Within ML-r2SCAN, a neutral O vacancy in BaGa4O7 [Pmn21] (O-rich) is found to have a total moment difference (final − initial) of 0.00 μB.

Within ML-r2SCAN, V(P)⁰ in orthorhombic MgAlO(PO4) [Pnnm] (P-rich chemical potentials) is found to have a total moment difference (final − initial) of 0.98 μB.